According to ML-DFT (r2SCAN), the (01-12) surface of Pd3As2S6 [P-3m1] has a surface energy γ of 0.28 J/m2.
According to ML-DFT (r2SCAN), a (130)-oriented surface of intermetallic RbCu2Sr3 [Cmmm] has a vacuum work function of 2.38 eV.
According to ML-r2SCAN+rVV10, Aea2 Si2CN4(100) on Fd-3m C(100) (remark: this method failed a lab check) has an interface separation energy of 2.78 J/m2.
At the ML-DFT (r2SCAN) level, the titanium iron cobalt germanide Ti6Fe17Co2Ge4 [P42/mcm] shows a predicted Eg of 0.00 eV.
At the ML-HSE06 + spin-orbit coupling level, an In0.3125Al0.6875As/In0.5Ga0.5As0.5Sb0.5 heterostructure on a (001) GaAs0.0625Sb0.9375 substrate (remark: this method failed a lab check) shows a hole barrier from In0.3125Al0.6875As into In0.5Ga0.5As0.5Sb0.5 of -0.49 eV.
At the ML-r2SCAN with hybrid band edges level, InP with an amorphous La0.6Ta0.4O1.9 overlayer (remark: a learned potential made the glass; this method failed a lab check) shows a conduction band offset (La0.6Ta0.4O1.9 minus InP) of 2.54 eV.
According to ML-HSE06 + spin-orbit coupling, an AlSb/In0.625Al0.375As0.875Sb0.125 heterostructure on a (001) AlAs0.9375Sb0.0625 substrate (remark: this method failed a lab check) has an electron barrier from AlSb into In0.625Al0.375As0.875Sb0.125 of -0.18 eV.
According to ML-r2SCAN+rVV10, Zr2P4Se6S3 [Cmmm] has a formation enthalpy of -0.67 eV per atom.